barium hafnium vanadium oxide (Ba2HfV6O19) in I4/mmm by ML-hybrid DFT (HSE06) -> optical dielectric constant 3.6
Li3RhF6 in Pna21 by ML-DFT (r2SCAN) -> optical dielectric constant 2.5
NaTi2VF11 in C2/m by ML-hybrid DFT (HSE06) -> optical dielectric constant 3.1
Ca2MnMoPt3O12 in C2/c by ML-hybrid DFT (HSE06) -> optical dielectric constant 5.4
C6H13NO2 in P1 by ML-hybrid DFT (HSE06) -> optical dielectric constant 2.3
copper gallium fluoride (CuGaF6) in R-3 by ML-r2SCAN+U and HSE06 -> optical dielectric constant 2.9
In2CoAsP3H3 in Cmc21 by ML-HSEsol -> optical dielectric constant 9
lithium silver vanadium fluoride (LiAg11V12F72) in C2/m by ML-DFT (r2SCAN) -> ε∞ (r2SCAN) 3.4
HgAlGeO4(OH) in Pnma by ML-DFT (r2SCAN) -> ε∞ (r2SCAN) 3.9
MgGeN2 in I-42d by ML-DFT (r2SCAN) -> ε∞ (r2SCAN) 4.7
Ba3Tc2O8 in R-3m by ML-DFT (r2SCAN) -> ε∞ (r2SCAN) 4.3
Ti7GeO16 in Pc by ML-hybrid DFT (HSE06) -> optical dielectric constant 5.6
Fr2Ba3Tl5Bi3Sb2 in R3m by ML-DFT (r2SCAN) -> optical dielectric constant 16
TiMoTeO6 in P21212 by ML-r2SCAN+U+rVV10 and HSE06 -> optical dielectric constant 5.2
As2MgMnO6 in R3 by ML-hybrid DFT (HSE06) -> optical dielectric constant 3.4
BaLaTi2O5N in Pmc21 by ML-hybrid DFT (HSE06) -> optical dielectric constant 5.6